Machine-learning estimates for known or invented materials

Crystal	Space group	Case	Functional	Remark	Result
HfNi₄B₄	#137	(001) surface plane	ML-DFT (r2SCAN)	-	E_surf 2.29 J m⁻²
Fm-3m Pt(100) on Fd-3m SrPd2(100), fit 2	-	-	ML-r2SCAN+rVV10	this method failed a lab check	work of separation (WoS) 3.39 J m⁻²
HfV on amorphous HfO2	-	-	ML-DFT (r2SCAN)	a learned potential made the glass; this method failed a lab check	effective work function (EWF) 3.55 eV
Mo₂Pd₃P	#148	-	ML-DFT (r2SCAN)	-	predicted energy gap 0.00 eV